Formula & Method & Remark & Work of separation W$_{sep}$ [J m⁻²] \\
\hline
Sb(0001)/scheelite-structured PbWO$_{4}$(001) & ML-r2SCAN+rVV10 & this method failed a lab check & 0.29 \\